Rough figures, taken from calculations and perturbed at random.

The table lists the approximate HSE06 binding energy (positive if they attract) (between neutral defects) for a P antisite on the In site next to substitutional Sn on the In site in zincblende indium phosphide as about 0.7 eV.
Q: What is the approximate HSE06 binding energy (positive if they attract) (between neutral defects) for F on O's site next to Si on Zn's site in wurtzite ZnO (P63mc)? A: -1.65 eV.
The value we adopt for the approximate HSE06 binding energy (positive if they attract) (between neutral defects) of substitutional F on the O site next to substitutional Na on the Sn site in alpha-tin monoxide (P4/nmm) is about 1.44 eV.
The binding energy (positive if they attract) (between neutral defects) that approximate HSE06 assigns to substitutional Hf on the Al site next to an Al vacancy in α-alumina (remark: v_Al can rearrange into a lower defect) is 6.6 eV.
We report the approximate HSE06 binding energy (positive if they attract) (between neutral defects) for N on O's site next to Ti on In's site in bixbyite In2O3 (Ia-3) as about 0.9 eV.
The approximate HSE06 value of the binding energy (positive if they attract) (between neutral defects) for substitutional F on the O site next to substitutional N on the O site in rhombohedral lanthanum aluminate is about 3.81 eV.
The short answer is that the approximate HSE06 binding energy (positive if they attract) (between neutral defects) for substitutional S on the O site next to substitutional S on the O site in low quartz (silica) is -0.46 eV.
For the binding energy (positive if they attract) (between neutral defects) for La on Sr's site next to Mg on Ti's site in tetragonal SrTiO3 (I4/mcm) (remark: sensitive to the host's soft mode; the perfect host can distort, which the reference lacks; the host may rearrange around Mg_Ti(0)), the approximate HSE06 value is about 2.40 eV.
The approximate HSE06 value of the binding energy (positive if they attract) (between neutral defects) for substitutional Mg on the Zn site next to a native O interstitial in IGZO (P2/m, compositionally ordered alloy) is -0.09 eV.
In approximate HSE06, the binding energy (positive if they attract) (between neutral defects) associated with substitutional N on the P site next to H in an interstitial position in zincblende gallium phosphide (F-43m) is about 1.44 eV.
Within approximate HSE06, the binding energy (positive if they attract) (between neutral defects) for substitutional Be on the Si site next to substitutional Ti on the Si site in 4H-silicon carbide comes to about -0.1 eV.
